Surrogate-model predictions for possibly hypothetical materials (not calculations)

- Al16S10Te74 glass: ML-r2SCAN+rVV10 (remark: a learned potential made the glass) elastic modulus (E) 21.2 GPa
- 50HfO2–25SiO2–25ZrO2 glass (mol%): ML-r2SCAN+rVV10 (remark: a learned potential made the glass) elastic modulus (E) 120 GPa
- 43B2O3–22.3In2O3–23.1ZnO–11.6SnO2 glass (mol%): ML-r2SCAN+rVV10 (remark: a learned potential made the glass) elastic modulus (E) 81 GPa
- 87Al2O3–13B2O3 glass (mol%): ML-r2SCAN+rVV10 (remark: a learned potential made the glass) elastic modulus (E) 151 GPa
- amorphous Ta58Mg42 oxide: ML-r2SCAN+rVV10 (remark: a learned potential made the glass) elastic modulus (E) 107 GPa
- amorphous Si64Ca23Cu13 oxide: ML-r2SCAN+rVV10 (remark: a learned potential made the glass) elastic modulus (E) 67 GPa
- 31.4La2O3–54TiO2–14.6Ta2O5 glass (mol%): ML-r2SCAN+rVV10 (remark: a learned potential made the glass) elastic modulus (E) 93 GPa
- 73SrO–27SiO2 glass (mol%): ML-r2SCAN+rVV10 (remark: a learned potential made the glass) elastic modulus (E) 59 GPa
- 61.3La2O3–32.3TiO2–6.5ZrO2 glass (mol%): ML-r2SCAN+rVV10 (remark: a learned potential made the glass) elastic modulus (E) 86 GPa
- Ge56Ga16S28 glass: ML-r2SCAN+rVV10 (remark: a learned potential made the glass) elastic modulus (E) 73 GPa
- glassy Cu69Si26Ta5: ML-DFT-r2SCAN (remark: a learned potential made the glass; the modulus is about 15% above a fully relaxed glass's) elastic modulus (E) 113 GPa
- Si0.81Hf0.19O1.217N0.522 glass: ML-r2SCAN+rVV10 (remark: a learned potential made the glass) elastic modulus (E) 116 GPa